Surrogate-model predictions

At the ML-estimated HSE06 level, the C_N-W_Al complex in aluminium nitride shows a pair binding energy (C_N[-] + W_Al[+] ⇌ (C_N–W_Al)[0], positive = bound) of 1.44 eV.